formula, symmetry, functional, bulk modulus K [GPa]
trigonal Ag3Al2O4, P-3m1, ML-r²SCAN, 169